Source of all values: a machine-learned model estimating the named method's output, not calculations or measurements. Some random noise has been added.

ML-estimated HSE predicts the pairing energy (positive means attraction) for neutral pair from neutral constituents for a C–vacancy defect pair (C_O–V_Hf) in hafnon (HfSiO4) to be about 6.2 eV.
The predicted energy of segregation (dopant at the optimal interface site minus dopant in the semiconductor) for W at an interstitial site where TaN meets Si(111) (remark: an idealized interface), using ML-estimated r²SCAN, is -0.55 eV.
With the ML-estimated HSE functional, the binding energy (positive if they attract) (between neutral defects) for the Y–Ag complex (Y_Be–Ag_i) in wurtzite beryllium oxide (P63mc, No. 186) works out to 0.61 eV.
For the relaxed work of adhesion for Mo(110)/Ti-terminated tetragonal perovskite-structured PbTiO<sub>3</sub>(100) with 4.6 atoms/nm² of N between film and substrate (remark: this method failed a lab check: a work of adhesion's change between two substrates), the ML-estimated r²SCAN+rVV10 value is 1.2 J m-2.
ML-estimated HSE puts the interstitial trapping energy (energy before capture minus energy after, neutral charge states throughout) for the defect in diamond-cubic germanium made by adding the Mo interstitial to a complex of one vacancy and four B on adjoining lattice sites at 4.3 eV.
For reference, the ML-estimated r²SCAN interfacial segregation energy (energy at the preferred interface site, taking the semiconductor interior as zero) for a single Pt interstitial at the junction of V<sub>2</sub>C and Si(100) (remark: an idealized interface) is -3.4 eV.
In this work, the pair stabilization energy (energy saved by combining two neutral defects into a neutral complex) for a single Ta atom replacing Te paired with Zn on the Te sublattice at nearest-neighbour distance in monolayer MoTe<sub>2</sub> at the ML-estimated HSE level is 0.9 eV.
When the Fe_Ge-Zn_Ge associate in zinc blende SiGe (F-43m, No. 216, long-range-ordered alloy) is treated with ML-estimated HSE, the binding energy (positive if they attract) (between neutral defects) is 0.7 eV.
Evaluating the interface segregation energy for the Ag_i defect at the junction of NiB and Si(100) (remark: an idealized interface) with ML-estimated r²SCAN gives -2.53 eV.
ML-estimated HSE predicts the interstitial-to-cluster binding energy for the Be4V cluster in Ge after capturing Hf at an interstitial site (remark: all defects neutral) to be about 1.3 eV.
Note on Pd_Ge–S_Ge in Ge: binding energy Eb (positive = bound) for neutral defects with ML-estimated HSE is 2.4 eV.
The binding energy (positive if they attract) (between neutral defects) obtained with ML-estimated HSE for the Ag(Al)-Cl(N) complex in 2H-aluminium nitride is 5.5 eV.
What does ML-estimated HSE give for the binding energy (energy cost of separating the pair) for neutral pair from neutral constituents of Mo_{i}–Nb_{i} in sinoite (disilicon dinitride oxide)? 2.6 eV.
At the ML-estimated HSE level, the attachment energy (one extra neutral interstitial joining a neutral cluster, positive if bound) for the defect in diamond cubic Si (Fd-3m) made by adding the C_i defect to a cluster of one Bi substituted next to a vacancy is about 4.84 eV.
Based on ML-estimated HSE, the binding energy Eb (positive if bound) for neutral defects for a vanadium atom occupying a Ge lattice site adjacent to interstitial S in rutile GeO2 is estimated at 2.45 eV.
The ML-estimated HSE number for the binding energy (positive if they attract) (between neutral defects) of a complex of sodium at an interstitial site and fluorine on the germanium site in zinc-blende SiGe (an ordered alloy) is about 1.6 eV.
As for the Cr_i defect added to a complex of one vacancy and one B on adjoining lattice sites in diamond-cubic Ge (Fd-3m), the attachment energy (one extra neutral interstitial joining a neutral cluster, positive if bound) with ML-estimated HSE comes out at 4.05 eV.
ML-estimated r²SCAN+rVV10 predicts the work of separation for B-terminated aluminium diboride-structured VB<sub>2</sub>(0001) coated with Al<sub>3</sub>Sc(111), with 2.6 atoms of O per square nanometre at the boundary (remark: this method has passed no lab check, and failed one on pairs that react) to be 3.2 J m-2.
